Estimates, from a fitted model

Columns: ML-estimated ionisation potential [electron volts]; ML-estimated highest Γ-point phonon frequency [wavenumbers]; ML-estimated volume per atom [Å³ per atom]
SrBe2As2 (I4/mmm) is 4.05 521 18.82
BaKP is 2.47 202 33.9
BaMnSF is 4.36 317 20.7
KHgAu3C6N6 is 7.12 2247 19.66
TlS3Ni is 5.33 407 20.7
CdGa₂PtO₆ is 7.16 694 11.25
CH₆NSnF₃ is 7.38 2962 10.12
CsNiCuF₆ (Fd3̄m, No. 227) is 7.25 603 15.05
Rb₆Zn₃Ge₃As₈ is 3.22 293 29.6
Cs₀.₁Cu₁.₉SnS₃ (Cc, No. 9) is 5.46 360 20.6
Ga₃Te₃P is 5.47 348 27.4